# Values estimated by a neural network for known or invented materials (not first-principles results)

Calculations on tetragonal K7ClO2F2 (No. 139) with ML-r²SCAN yield a hole effective mass m_h* of 1.99 m_0.
Calculations on monoclinic K3EuB12H15 (No. 15) with ML-r²SCAN yield a hole effective mass m_h* of 46 m_0.
With ML-r²SCAN, we obtain for Y3Sc2Bi3O12 (Cmc21) a hole effective mass m_h* of 3.9 m_0.
Calculations on trigonal BaCaNiF6 (No. 163) with ML-r²SCAN+U yield a hole effective mass m_h* of 29.3 m_0.
Calculations on monoclinic HfZrSc2Ag2S8 (No. 11) with ML-r²SCAN yield a hole effective mass m_h* of 0.77 m_0.
With ML-r²SCAN+U+rVV10, we obtain for monoclinic Mg12V3RuCl32 (No. 15) a hole effective mass m_h* of 21.9 m_0.
Calculations on monoclinic Dy3Y3B2O12 (No. 11) with ML-r²SCAN+U yield a hole effective mass m_h* of 4.1 m_0.
With ML-r²SCAN+rVV10, we obtain for PbSn2GeTe4 (R3m) a hole effective mass m_h* of 0.140 m_0.
With ML-r²SCAN, averaged at 300 K, over all directions, we obtain for trigonal Li3ScO3 (No. 162) a ⟨m_h*⟩ of 1.85 m_0.
With ML-r²SCAN, we obtain for tetragonal Ag2HgZnCl4 (No. 121) a hole effective mass m_h* of 1.48 m_0.
Calculations on K21Na8NiH31 (P312) with ML-r²SCAN yield a hole effective mass m_h* of 19.6 m_0.
Calculations on Ba7SrTa14V2O48 (P-1) with ML-r²SCAN+U yield a hole effective mass m_h* of 7.8 m_0.
With ML-r²SCAN+rVV10, we obtain for monoclinic C9H7AgN2 (No. 4) a hole effective mass m_h* of 4.2 m_0.
With ML-r²SCAN+rVV10, without spin-orbit coupling, averaged at 300 K, over all directions, we obtain for rhombohedral Y3AgSnSe7 (No. 146) a ⟨m_h*⟩ of 1.08 m_0.
Calculations on monoclinic ScPaSe4 (No. 12) with ML-r²SCAN+rVV10 yield a hole effective mass m_h* of 0.70 m_0.
With ML-r²SCAN+rVV10, we obtain for triclinic C18H12ClN2O2Ir (No. 2) a hole effective mass m_h* of 10.7 m_0.
With ML-r²SCAN+rVV10, we obtain for orthorhombic Tl2PdBr3Cl (No. 38) a hole effective mass m_h* of 0.67 m_0.
Calculations on orthorhombic NaHg2Br3 (No. 31) with ML-r²SCAN+rVV10 yield a hole effective mass m_h* of 1.50 m_0.
Calculations on Ga6Sn2PbBr12 (P4/nmm) with ML-r²SCAN+rVV10 yield a hole effective mass m_h* of 0.60 m_0.
With ML-r²SCAN, we obtain for RbCdRhSe3 (Cmcm) a hole effective mass m_h* of 1.38 m_0.
Calculations on monoclinic Pm4MgCdP2O13 (No. 4) with ML-r²SCAN yield a hole effective mass m_h* of 6.8 m_0.
Calculations on PbLiScTe3 (Cmcm) with ML-r²SCAN yield a hole effective mass m_h* of 0.42 m_0.
Calculations on rhombohedral Sr2PbMn2O8 (No. 160) with ML-r²SCAN yield a hole effective mass m_h* of 4.9 m_0.
With ML-r²SCAN+U, we obtain for Cs3CrFe3OsO10 (P4bm) a hole effective mass m_h* of 5.1 m_0.
Calculations on tetragonal RbGaGe4N4 (No. 88) with ML-r²SCAN yield a hole effective mass m_h* of 1.31 m_0.
With ML-r²SCAN, we obtain for Ta3Ti3Al7CdO25 (C2) a hole effective mass m_h* of 4.1 m_0.
Calculations on orthorhombic MnNiMo3F24 (No. 67) with ML-r²SCAN+U yield a hole effective mass m_h* of 16.9 m_0.
With ML-r²SCAN+rVV10, we obtain for monoclinic Zn3Al2Te6 (No. 5) a hole effective mass m_h* of 0.61 m_0.
With ML-r²SCAN+rVV10, we obtain for tetragonal KTl5PSe2Cl7 (No. 130) a hole effective mass m_h* of 0.91 m_0.
Calculations on triclinic Ge7H11P3O2S (No. 2) with ML-r²SCAN+rVV10 yield a hole effective mass m_h* of 2.43 m_0.
With ML-r²SCAN+rVV10, we obtain for RbKWS4 (P21/m) a hole effective mass m_h* of 1.47 m_0.
With ML-r²SCAN, we obtain for monoclinic Pb2RuI6 (No. 7) a hole effective mass m_h* of 5.4 m_0.